Calculated results with some random noise added

Crystal & Symmetry & Case & Functional & Remark & Result \\
\hline
gallium nitride (GaN) & - & V$_{Ga}$-Mg$_{Ga}$ & approximate HSE06 & Mg_Ga–v_Ga can rearrange into a lower defect & charge-state transition level (−/2−) referenced to the VBM 1.48 eV \\
aluminum nitride (AlN) & - & V$_{Al}$-B$_{Al}$ & approximate HSE06 & B_Al–v_Al(+3) can rearrange into a lower defect; the host may rearrange around B_Al–v_Al(+3); B_Al–v_Al can rearrange into a lower defect; v_Al can rearrange into a lower defect & pair binding energy for Fermi level at the valence band maximum (positive means attraction) 0.45 eV \\
h-BN & P63/mmc & C on B's site next to O on N's site & approximate HSE06 & - & charge-state transition level (0/−) referenced to the VBM 5.07 eV \\
α-quartz SiO2 & P3221 & F on O's site next to a vacancy of Si & approximate HSE06 & - & pair binding energy for F$_{O}^{+}$ + V$_{Si}^{-}$ -> (F$_{O}$–V$_{Si}$)$^{0}$ (positive means attraction) 4.66 eV \\
Al2O3 & R-3c & Ag migration by the interstitial mechanism, corundum, charge +2, unpaired electrons: 1 & approximate r2SCAN & - & energy barrier for three-dimensional migration 2.19 eV \\
SiC & P63mc & Sn migration by the interstitial mechanism, 4H, charge +2 & approximate HSE06 & - & barrier to migration along the (0 0 1) plane 3.74 eV \\
monoclinic HfO2 & P21/c & S on O's site next to interstitial Cu & approximate HSE06 & a level of S_O–Cu_i may be missing & charge-state transition level (4+/2+) referenced to the VBM 1.84 eV \\
silicon (Si) & - & Ga$_{Si}$-Au$_{Si}$ & approximate HSE06 & - & charge-state transition level (−/2−) referenced to the VBM 0.61 eV \\